Estimated by a model fitted to DFT

{"formula": "Pnma CaTiO3(010) on I41/a CaMoO4(001)", "xc": "ML-predicted r2SCAN+rVV10", "work of separation [J/m²]": 1.42}